crystal, method, remark, result
"Pb0.5Ca0.5HfO3/PbHfO3 heterojunction, strained to KTaO3 (001)", an ML model of a dielectric-dependent hybrid + SOC, this method failed a lab check, hole barrier from Ca0.5Pb0.5HfO3 into PbHfO3 0.36 eV
AuIn2(111) contact to 1L PtSe2, ML-r2SCAN+rVV10 with HSE06 band edges, this method failed a lab check, Schottky barrier Φn 0.75 eV